Estimates for ideal, clean interfaces

Crystal, Functional, Remark, Work of separation [J/m²]
Cmcm NiB(110) on P-3m1 BaMg2Bi2(10-11), ML-predicted r2SCAN+rVV10, this method failed a lab check: work of separation, 1.7